These calculated values have been blurred a little, so none is exact.

Based on approximate r²SCAN, the impurity transfer energy from bulk GaN to bulk Al0.25Ga0.75N for Fe substituting for Al or Ga at the Al0.25Ga0.75N/GaN(0001) interface (2.85×10¹⁴ cm⁻²) is estimated at about 0.0 eV.
The approximate HSE06 number for the partitioning energy (bulk Si0.5Ge0.5 minus bulk Si) of H_i at the Si0.5Ge0.5/Si(111) heterointerface (1.95×10¹⁴ cm⁻²) (remark: the alloy is an ordered stand-in) is -0.02 eV.
With the approximate HSE06 functional, the E(solute in Ge) − E(solute in Si0.25Ge0.75) for tin replacing germanium or silicon at the interface between the Ge layer and the Si0.25Ge0.75(001) substrate (1.59×10¹⁴ cm⁻²) (remark: the alloy is an ordered stand-in) works out to 0.01 eV.
Turning to Si0.5Ge0.5 on (111) Si with Tl substitution for either Ge or Si at the interface (1.95×10¹⁴ cm⁻²) (remark: the alloy is an ordered stand-in), the approximate HSE06 partitioning energy (bulk Si0.5Ge0.5 minus bulk Si) amounts to -0.3 eV.
The value we adopt for the approximate r²SCAN partition energy ΔE_part (in Ge relative to in Si) of an interfacial P_Ge or P_Si defect in the Ge/Si(110) heterostructure (1.59×10¹⁴ cm⁻²) is 0.08 eV.
Our approximate HSE06 estimate of the impurity transfer energy from bulk GaAs to bulk Al0.25Ga0.75As for In substituting for Al or Ga at the Al0.25Ga0.75As/GaAs(001) interface (1.56×10¹⁴ cm⁻²) is -0.1 eV.
Checked the approximate r²SCAN partitioning energy (bulk GaAs minus bulk Ge) for O_i at the GaAs/Ge(110) heterointerface (1.46×10¹⁴ cm⁻²) and got 0.55 eV.
If approximate r²SCAN is used for an interfacial Al_Ge or Al_Si defect in the Ge/Si(111) heterostructure (1.95×10¹⁴ cm⁻²), the resulting partition energy ΔE_part (in Ge relative to in Si) is about -0.84 eV.
If approximate r²SCAN is used for the Ge/Si(001) heterojunction with Na incorporated interstitially at the interface (1.69×10¹⁴ cm⁻²), the resulting partition energy ΔE_part (in Ge relative to in Si) is about -0.28 eV.
Evaluating the impurity transfer energy from bulk In0.5Ga0.5As to bulk In0.5Al0.5As for P in place of As at the interface of In0.5Al0.5As on In0.5Ga0.5As(001) (1.44×10¹⁴ per cm²) with approximate r²SCAN gives 0.1 eV.
The value we adopt for the approximate r²SCAN partitioning energy (bulk Si0.5Ge0.5 minus bulk Si) of Cl_i at the Si0.5Ge0.5/Si(001) heterointerface (1.69×10¹⁴ cm⁻²) (remark: the alloy is an ordered stand-in) is about -0.17 eV.
Our approximate HSE06 estimate of the partitioning energy (bulk GaAs minus bulk Ge) for Cu_i at the GaAs/Ge(110) heterointerface (1.46×10¹⁴ cm⁻²) (remark: another sort of site lies lower) is about 0.27 eV.
